Estimates for ideal, clean interfaces

Fm-3m Cu(100) on Fd-3m LiGa(111) was studied in ML-estimated r2SCAN+rVV10, where its W_sep equals 1.71 J m-2.
cubic Mg2Sn(111) deposited on tetragonal BaS3(101) was studied in ML-estimated r2SCAN+rVV10, where its W_sep equals 0.77 J m-2.
Cmcm Sr2Ta2O7(010) on R-3c GaF3(10-14) was studied in ML-estimated r2SCAN+rVV10, where its W_sep equals 0.82 J m-2.
Fm-3m Pt(111) on I4/mcm TiSb2(110) was studied in ML-estimated r2SCAN+rVV10, where its W_sep equals 3.77 J m-2.